Estimates, from a fitted model

# ML-estimated electrical resistivity [μΩ cm]; ML-estimated formation enthalpy [eV/atom]; ML-estimated characteristic Debye temperature [K]; ML-estimated Young's modulus [GPa]
Sc₅As₃ 182, -1.27, 380, 142
Li₈BRh₄ [Fd3̄m] 21.0, -0.21, 333, 69
EuCoBi3 163, -0.39, 143, 55
ZrGeO 63, -2.05, 471, 222
K₀.₉₅Cu₀.₀₄Ni₁.₈₂Se₂ 306, -0.62, 203, 44.4
Mo0.97Ta0.03 6.0, -0.03, 450, 329
PrIr3C 70, -0.40, 276, 206
CeTi5Co 126, -0.13, 271, 79
Cr7Fe3B8 75, -0.39, 788, 421
InCu₂C 26.8, 0.32, 292, 126
RhFeMnGe 306, -0.35, 331, 178
Gd₀.₉₇Ce₀.₀₃ 154, -0.07, 175, 54
BaCaZn2Sn2 97, -0.55, 246, 69
Fe0.3Pt0.7Si2 40.1, -0.39, 362, 152
NiFe₂Ge₂ 120, -0.17, 369, 173
Zr8Ni11 [Imm2] 108, -0.47, 277, 108
Co₉SmGe₄ 152, -0.31, 387, 191
LiCdGePd 17.3, -0.45, 253, 86
PtSn₃La 40.8, -0.78, 214, 90
NiNb₃O₆ 196, -2.44, 485, 213
Rh₂Zn₄N 68, -0.35, 321, 160
AsIn₂ 59, -0.13, 179, 53
NbGeF 101, -1.53, 378, 160
CoNbSi [Pnma] 136, -0.70, 561, 331
Nb₂PSe₂ 145, -1.02, 266, 95
As₂Pt₃ 46.6, -0.34, 216, 116
Ce₀.₀₅Sm₀.₉₅Bi [Fm3̄m] 49.4, -1.11, 185, 78
TmB₂Rh₂C 55, -0.61, 341, 165
Mn3Sn2O2 245, -1.03, 270, 82
AgEuGe 141, -0.58, 217, 79
PtMnP [Pnma] 196, -0.59, 261, 140
SmCrGe 286, -0.59, 275, 108